formula, symmetry, theory, remark, result
Na2SeF8, "Imm2, no. 44", ML-DFT (r2SCAN), -, splitting of the top two valence bands 0.171 eV
a-Mo83Ti11N6, -, ML-DFT (r2SCAN), a learned potential made the glass, average atomic coordination 12.5